Crystal & Space group & Case & Theory & Remark & Result \\
\hline
MoF2 & P21/c & - & ML-r2SCAN+U & - & electron effective mass 1.99 m_e \\
V₂B₃/BP(001) & - & - & ML-r2SCAN with HSE06 band edges & this method failed a lab check & electron barrier 1.20 eV \\
(110) monoclinic Sr₂TaN₃ surface & C2/c & from the bulk band edges & ML-DFT-HSE06 & - & ionization potential 3.38 eV \\
YFe11Si & Imm2 & (100) surface & ML-DFT-r2SCAN & - & surface energy 2.17 J/m2 \\
monoclinic NaSrMgAlSe₄ & Pc & - & ML-DFT-r2SCAN & - & static dielectric constant 9.7 \\
trigonal FeScPtO₆ & P3̄1c & - & ML-r2SCAN+U & - & shear modulus 79 GPa \\
tetragonal Ba₂CaZrH₂O₄ & P4/mbm & - & ML-DFT-r2SCAN & - & static dielectric constant 28.4 \\
orthorhombic Hf₂Ta₁₁Si₂Ge₂₄ & Amm2 & - & ML-DFT-r2SCAN & - & estimated band gap 0.00 eV \\